Surrogate-model predictions.

When Ag31N16S8O16I (space group P1) is calculated with ML-HSE06, the estimated E_g^dir (with SOC) is 1.87 eV.